- V$_{4}$Zn$_{2}$Ni$_{3}$O$_{16}$ (vanadium zinc nickel oxide) (C2/c): ML-r2SCAN+U predicted band gap 0.5 eV
- Hf$_{2}$Mo$_{4}$Y$_{3}$Sn$_{3}$ intermetallic (Cmcm): ML-r2SCAN meta-GGA elastic shear modulus 52 GPa